Estimates from a network trained on simulations (not first-principles results)

ML-r²SCAN+rVV10 with HSE06 band edges run on orthorhombic perovskite-type LaGaO3(010)/RuAl(110) interface finished: Schottky barrier Φn = 2.48 eV
ML-r²SCAN+rVV10 run on BL CaHBr (remark: this method failed a lab check) finished: separation energy per unit area = 0.278 J/m2
ML-HSE06 + SOC run on InGaP (31.25% In)/InAlP (31.25% In) heterostructure (substrate: AlAs0.5P0.5(001)) (remark: this method failed a lab check) finished: barrier height for electrons going from In0.3125Ga0.6875P to In0.3125Al0.6875P = -0.31 eV
ML-r²SCAN with HSE06's shift run on a-(Zr0.54Hf0.46)O2 (remark: a learned potential made the glass; this method failed a lab check) finished: predicted Tauc gap energy ET = 5.16 eV
ML-r²SCAN, quasi-harmonic to first order run on Y3PTe3 (space group R3c, rhombohedral) finished: r2SCAN-calculated average linear thermal expansivity at room temperature = 13.7 ppm/K
ML-HSE06 + SOC run on GaSb/Hg0.125Cd0.3125Mg0.5625Se heterostructure (substrate: GaSb(001)) (remark: this method failed a lab check) finished: barrier height for electrons going from GaSb to Hg0.125Cd0.3125Mg0.5625Se = -0.28 eV
ML-r²SCAN+rVV10 run on RhSiSe (space group Pbca, orthorhombic) finished: formation energy from the elements = -0.70 eV/atom
ML-r²SCAN+rVV10 run on SrO(100)/Li2O(111) interface (remark: this method failed a lab check) finished: work of separation per unit area = 0.53 J/m2